LiPo$_4$Te$_3$ (R$\bar{3}$, #148) | ML-r²SCAN | intensity reflection coefficient at 650 nm: 73.7 %
CN (P$\bar{6}$m2, #187), V$_{\mathrm{N}}$ (q = 0) | ML-r²SCAN | change in total cell magnetization due to one vacancy: 1.052 μB